# Output of a DFT surrogate for real and hypothetical materials

When Co2Fe3Cr(AsO4)6 (R3) is calculated with ML-r2SCAN+U, the effective mass of electrons in the (001) plane is 18.0 m_e.
We ran ML-r2SCAN on MgAg₂GeS₄ (I4̄2m, #121) and found that its effective mass of electrons in the (001) plane is 0.234 m_e.
When CuNd₃GeSe₇ (P6₃, #173) is calculated with ML-r2SCAN+rVV10, the effective mass of electrons in the (001) plane is 0.84 m_e.
When Mn6AuF12 (R-3) is calculated with ML-r2SCAN, the effective mass of electrons in the (001) plane is 1.37 m_e.
When PbTiCr₂O₆ (R3̄, #148) is calculated with ML-r2SCAN, the effective mass of electrons in the (001) plane is 3.0 m_e.
We ran ML-r2SCAN on MgBa₂RaSi₂O₈ (P3̄m1, #164) and found that its effective mass of electrons in the (001) plane is 0.60 m_e.
We ran ML-r2SCAN+rVV10 on ZnK₄P₂ (R3̄m, #166) and found that its effective mass of electrons in the (001) plane is 0.33 m_e.
We ran ML-r2SCAN on Li4GaRh3S8 (R-3m) and found that its effective mass of electrons in the (001) plane is 0.49 m_e.
When TcK₂BrCl₅ (I4mm, #107) is calculated with ML-r2SCAN+rVV10, the effective mass of electrons in the (001) plane is 2.32 m_e.
When Ba2(BO3)I (P-3m1) is calculated with ML-r2SCAN, the effective mass of electrons in the (001) plane is 0.57 m_e.
We ran ML-r2SCAN+rVV10 on Fr₃Sb₂Br₉ (P3̄m1, #164) and found that its effective mass of electrons in the (001) plane is 0.47 m_e.
When Ba9CaCd2Ru3O18 (R-3c) is calculated with ML-r2SCAN, the effective mass of electrons in the (001) plane is 11.3 m_e.
We ran ML-r2SCAN+rVV10 on SeO₂F₂ (P4₁2₁2, #92) and found that its effective mass of electrons in the (001) plane is 0.88 m_e.
We ran ML-r2SCAN+rVV10 on Rb2KMg2Cl7 (I4/mmm) and found that its effective mass of electrons in the (001) plane is 0.41 m_e.
We ran ML-r2SCAN+rVV10 on Ca₈NaBaAs₅I₄ (I4̄, #82) and found that its effective mass of electrons in the (001) plane is 0.88 m_e.
When Ir₂Ga₂SrO₇ (R32, #155) is calculated with ML-r2SCAN, the effective mass of electrons in the (001) plane is 1.93 m_e.